This document contains no calculations or measurements, only machine-learned estimates of what each named method would give. Some random noise has been added.

The entry for a single vanadium interstitial at the interface that Si (100) forms with amorphous Sn0.6Zn0.4O1.6 (remark: an idealized interface; a learned potential made the glass) records the ML-r2SCAN dopant segregation energy (best interface site relative to the semiconductor interior, negative if the interface is preferred) as -1.24 eV.
System: the B-on-Ge substitution at the plane of contact between amorphous TixZr1−xO2 (x = 0.8) and Ge (100) (remark: an idealized interface; a learned potential made the glass); functional: ML-r2SCAN; interface segregation energy: -1.7 eV.
Q: What is the ML-r2SCAN segregation energy per atom (most stable interface position minus a position inside the semiconductor) for Be at a site normally held by Si at the interface that Si (100) forms with Mo3Ga (remark: an idealized interface)? A: -2.45 eV.
The predicted segregation energy (negative when the best interface site is more stable than a site inside the semiconductor) for a single N atom replacing Si at the junction of Nb2Se and Si (100) (remark: an idealized interface), using ML-r2SCAN, is -2.00 eV.
For reference, the ML-r2SCAN interface segregation energy (referenced to the dopant inside the semiconductor, negative if the best interface site attracts it) for a single vanadium interstitial at the buried interface of YGa2 (relaxed from COD 1523117)-covered Si (100) (remark: an idealized interface) is about -1.7 eV.
Based on ML-r2SCAN, the segregation energy for the H interstitial in the interfacial region of Pt/SiGe (110) (remark: an idealized interface) is estimated at about -1.19 eV.
Density functional theory with ML-r2SCAN puts the segregation energy per atom (most stable interface position minus a position inside the semiconductor) for the In_Ge substitutional defect at the Ge (100) face beneath a layer of Mo3Ge (remark: an idealized interface) at about -1.1 eV.
The solute segregation energy (energy with the dopant at its preferred interface site less that with it in the semiconductor) for Ga occupying one Ge site at the interface that Ge (100) forms with Hf5Si3 (Mn5Si3 type) (remark: an idealized interface), according to ML-r2SCAN, is -0.69 eV.
In the ML-r2SCAN description of an interstitial Cu atom where TaV2 meets Si (110) (remark: an idealized interface), the segregation energy (minimum dopant energy over interface sites minus its energy within the semiconductor) is about -2.37 eV.
The predicted interface segregation energy (lowest-energy interface site minus semiconductor bulk site) for the Ru interstitial at an interface site in the amorphous TiZrO4/Ge (100) stack (remark: an idealized interface; a learned potential made the glass), using ML-r2SCAN, is about -1.1 eV.
Based on ML-r2SCAN, the dopant segregation energy for substitutional S at the Ge (110) face beneath a layer of Zr5Si3 (Mn5Si3 type) (remark: an idealized interface) is estimated at about -2.95 eV.
The table lists the ML-r2SCAN segregation energy (best interface site versus semiconductor bulk, negative values favour pile-up) for Zr5Si3 on Si (111) with B at an interstitial site at the interface (remark: an idealized interface) as -5.25 eV.
Entry for Ge occupying one Si site placed at the PtGe (MnP type)-on-Si (100) interface (remark: an idealized interface): ML-r2SCAN interface segregation energy = 0.01 eV.
The ML-r2SCAN value of the best-site segregation energy (interface minus semiconductor interior) for Ta at an interstitial site at the interface that Si (100) forms with Pd5B2 (relaxed from COD 1525620) (remark: an idealized interface) is about -2.55 eV.
